Within ML-r2SCAN shifted to the HSE06 gap, Mg<sub>2</sub>AgScSe<sub>4</sub> in P2/m is found to have a direct optical absorption coefficient α at λ = 589 nm of 0 per μm.